Machine-learning estimates, not calculations

## hexagonal copper(II) sulfide (0001)/tetragonal cobalt distannide (101) interface
estimated r²SCAN+rVV10 results
interfacial work of separation: 1.19 J/m2

## MAX-phase Zr₂InN(0001)/tetragonal strontium orthotitanate (110) interface
estimated r²SCAN+rVV10 results
remark: this method failed a lab check: work of separation
interfacial work of separation: 1.82 J/m2

## Pnma MgB4(100) on Fd-3m C(111)
estimated r²SCAN+rVV10 results
interfacial work of separation: 3.71 J/m2

## hexagonal chromium aluminum carbide (0001)/orthorhombic lanthanum ferrite (110) interface
estimated r²SCAN+rVV10 results
remark: this method failed a lab check: work of separation
interfacial work of separation: 2.1 J/m2

## tetragonal RuIn₃(101)/anti-Ruddlesden–Popper Ca₄Bi₂O(001) interface
estimated r²SCAN+rVV10 results
interfacial work of separation: 0.97 J/m2

## trigonal platinum diselenide (0001)/cubic silicon(111) interface
estimated r²SCAN+rVV10 results
remark: this method failed a lab check: work of separation
interfacial work of separation: 1.65 J/m2

## cubic gallium nitride (110)/monoclinic lanthanum disilicate (011) interface
estimated r²SCAN+rVV10 results
interfacial work of separation: 0.99 J/m2

## orthorhombic silver metagermanate (001)/cubic barium selenide (100) interface
estimated r²SCAN+rVV10 results
interfacial work of separation: 1.14 J/m2